Values estimated by a neural network for materials that may not exist.

When KHfO(PO4)Cl (P4/nmm) is calculated with ML-r2SCAN+U shifted to the HSE06 gap, the photovoltaic efficiency limit of a 0.5 μm film from direct optical transitions is 1.0 %. When CdAu2O4 (I41/a) is calculated with ML-r2SCAN shifted to the HSE06 gap, the photovoltaic efficiency limit of a 0.5 μm film from direct optical transitions is 3.4 %. We ran ML-r2SCAN+U shifted to the HSE06 gap on AlVRuO6 (P42nm) and found that its photovoltaic efficiency limit of a 0.5 μm film from direct optical transitions is 26.1 %. When K2Na3TlBr6 (C2/m) is calculated with ML-r2SCAN+rVV10 shifted to the HSE06 gap, the photovoltaic efficiency limit of a 0.5 μm film from direct optical transitions is 0.0 %.